Surrogate-model predictions

estimated r2SCAN+rVV10 gives hexagonal TaSi2(0001) on a rhombohedral ZnGeO3(0001) substrate (remark: this method failed a lab check: work of separation) an ideal work of separation (W_sep) of 1.51 J/m².
estimated r2SCAN+rVV10 predicts that Cmmm Nb5B6(010) on Pm-3m TiRe(110) has an ideal work of separation (W_sep) of 4.87 J/m².